Formula; Symmetry; System; Method; Remark; (−/0) level relative to the valence band maximum [eV]
CdSiAs2; I-42d; magnesium-for-cadmium substitution (MgCd); ML-r2SCAN with HSE06 band edges; further charges may be stable; 1.83
In7AlAs8; F-43m; Mg on Al's site; ML-DD-RSH-CAM; further charges may be stable; 0.02
AuAgBa4O6; Cmcm; nitrogen-for-oxygen substitution (NO); ML-DD-RSH-CAM; further charges may be stable; 2.25
Ag2La2O2TeSe; P4mm; lanthanum vacancy defect (VLa); ML-hybrid DFT (HSE06); further charges may be stable; 0.01
SrCa3Hf4O12; Pm; Al on Hf's site; ML-DD-RSH-CAM; further charges may be stable; 2.01
AlIn3Se4; I-42m; barium-for-indium substitution (BaIn); ML-hybrid DFT (HSE06); further charges may be stable; 0.32
CdMgTe2; R3m; barium-for-magnesium substitution (BaMg); ML-r2SCAN+rVV10 with HSE06 band edges; further charges may be stable; 2.53
LaGa3SnS7; P21/c; Mg on La's site; ML-hybrid DFT (HSE06); further charges may be stable; 0.51
ZnCd3S4; P-43m; aluminum-for-zinc substitution (AlZn); ML-r2SCAN with HSE06 band edges; further charges may be stable; 2.70
Ca4YO10B3; Cm; oxygen vacancy defect (VO); ML-hybrid DFT (HSE06); further charges may be stable; 5.82
SnZn2Ca6GeO12; Immm; interstitial oxygen (O(i)); ML-hybrid DFT (HSE06); further charges may be stable; 1.66
HBa2ReN4; P21/m; interstitial nitrogen (N(i)); ML-hybrid DFT (HSE06); further charges may be stable; 2.02
wurtzite-stannite ZnAg2SiS4; -; boron-for-silicon substitution (BSi); ML-r2SCAN with HSE06 band edges; further charges may be stable; 0.38
MgSiAsP; Cc; nitrogen-for-arsenic substitution (NAs); ML-hybrid DFT (HSE06); further charges may be stable; 1.95
Be2GeON2; P-4m2; N vacancy; ML-r2SCAN with HSE06 band edges; further charges may be stable; 4.17
BeCu2GeSe4; Pmn21; copper-on-beryllium antisite (CuBe); ML-DD-RSH-CAM; further charges may be stable; 0.30
AuCl; I41/amd; sulfur-for-chlorine substitution (SCl); ML-r2SCAN+rVV10 with HSE06 band edges; further charges may be stable; 1.08
KNa4SbO5; C2/m; Sb on Na's site; ML-hybrid DFT (HSE06); further charges may be stable; 3.53
Al3BiTe6; C2/m; interstitial tellurium (Te(i)); ML-hybrid DFT (HSE06); further charges may be stable; 1.22
CeRa2O4; I4/mmm; nitrogen-for-oxygen substitution (NO); ML-hybrid DFT (HSE06); further charges may be stable; 1.86
AlZn2PdO4; I-42m; zinc-on-aluminum antisite (ZnAl); ML-hybrid DFT (HSE06); further charges may be stable; 0.37
boron subarsenide (B6As); -; zinc-for-arsenic substitution (ZnAs); ML-hybrid DFT (HSE06); further charges may be stable; 1.29
Hg(NO3)I; Pnma; C on N's site; ML-hybrid DFT (HSE06); further charges may be stable; 1.24
Mn3ZnTe4; P-43m; N on Te's site; ML-r2SCAN+rVV10 with HSE06 band edges; further charges may be stable; 0.19
CsPa3O8; R-3m; interstitial Cs; ML-r2SCAN with HSE06 band edges; further charges may be stable; 3.97
WMoSe4; P-6m2; F on Se's site; ML-r2SCAN+rVV10 with HSE06 band edges; further charges may be stable; 1.42
SnNd2S5; Pbam; scandium-for-neodymium substitution (ScNd); ML-r2SCAN with HSE06 band edges; "further charges may be stable; 4f levels left out"; 1.05
Ga2CaP2; R-3m; interstitial phosphorus (P(i)); ML-hybrid DFT (HSE06); further charges may be stable; 0.01
MgNa6F8; Fm-3m; sodium vacancy defect (VNa); ML-r2SCAN with HSE06 band edges; further charges may be stable; 2.52
BNO4; P21/c; B on N's site; ML-DD-RSH-CAM; further charges may be stable; 5.08
NbMg2LaN4; Pmn21; chromium-for-niobium substitution (CrNb); ML-hybrid DFT (HSE06); further charges may be stable; 2.12
Ba(ClO3)2·H2O; C2/c; fluorine-for-oxygen substitution (FO); ML-hybrid DFT (HSE06); further charges may be stable; 3.68